Machine-learning estimates, not calculations

- β-Ga2O3, N_O-Ta_Ga pair: ML-HSE06 (remark: shallow levels aren't counted) position of the +4/+3 level above the VBM 0.33 eV
- zinc-blende GaP [F-43m], As_P-O_P complex: surrogate HSE06 (remark: shallow levels aren't counted) (+1/-1) level measured from the valence band maximum 1.32 eV
- zinc-blende GaSb [F-43m], 1NN complex of the P_Sb substitutional defect with a vacant Ga site: ML-predicted HSE06 (remark: shallow levels aren't counted) ε(-2/-3) − E_V 0.44 eV
- HfO2 [Pca21], complex of an Al_Hf substitution and an O_i interstitial: surrogate HSE06 (remark: shallow levels aren't counted) +2/+1 level relative to the VBM 0.69 eV
- InGaZnO4 [P2/m], V_Ga vacancy paired with a vacant Ga site, an ordered alloy: ML-HSE06 (remark: shallow levels aren't counted) -3/-5 level relative to the VBM 2.66 eV
- h-BN [P63/mmc], one Ge atom in place of a host B atom with a single O atom replacing N as its nearest neighbour: surrogate HSE06 (remark: shallow levels aren't counted) location of ε(+1/0) above the valence band edge 1.44 eV
- 4H-SiC [P63mc], interstitial Cu immediately neighbouring one B atom in place of a host C atom: ML-estimated HSE06 (remark: shallow levels aren't counted) +1/0 level relative to the VBM 0.26 eV
- rock-salt MgO, fluorine replacing an oxygen atom next to iodine substituting for oxygen: ML-HSE06 (remark: shallow levels aren't counted) position of the +3/+2 level above the VBM 0.12 eV